an ML model of a dielectric-dependent hybrid+SOC gives a β-Ga₂O₃/β-(AlₓIn₁₋ₓ)₂O₃ (x = 0.75) heterostructure on β-Al₀.₂₅Ga₁.₇₅O₃(−201) (remark: this method failed a lab check) a hole barrier from the first layer into the second of 0.03 eV.
ML-r2SCAN+U gives the (100) face of Fe1 O3 Y1 (Pnma, no. 62) (from the bulk band edges) an ionization potential of 6.22 eV.
an ML model of the study of adsorption in HSE06+D4 (starting from r2SCAN's structures) gives the (112) face of Al1 Au2 Ca2 (Immm, no. 71) an adsorption energy of CO by HSE06+D4 of -1.11 eV.
ML-r2SCAN predicts that C1 Fe1 Th1 (P4₂/mmc, no. 131) has an energy of formation of -0.21 eV per atom.
ML-rev-vdW-DF2 predicts that ScSiSe3 (P-31m) has an estimated band gap of 0.97 eV.
ML-HSE06 predicts that CuSrW2O8 (C2/m) has an estimated band gap of 3.76 eV.
ML-HSE06 gives Mg6TaSb2N9 (C2/m) an electronic permittivity of 5.94.
ML-r2SCAN gives the (100) surface of CaMgAg (Pnma) an adsorption energy of NH3 by r2SCAN of -0.81 eV.
ML-r2SCAN predicts that LaPd7P2 (I4/mmm) has a bulk modulus of 147 GPa.
ML-HSE06 on a learned potential's paths predicts that gold vacancy migration in Au1 La4 Li1 O8 (Cmmm, no. 65) (ion charge: 3, path: the easiest) has a migration barrier of 2.02 eV.
ML-r2SCAN gives the (10-11) surface of InGa6SiN8 (R-3m) an ionization potential of 5.01 eV.
ML-r2SCAN+rVV10 predicts that a neutral Te vacancy in FeNbTe2 (P3m1) (Te-rich) has a defect formation energy of 2.66 eV.